Estimated by a model fitted to DFT

1. LaRu2(111)/Pd(111) junction: ML-estimated r2SCAN+rVV10 ideal work of separation (W_sep) 3.6 J m⁻²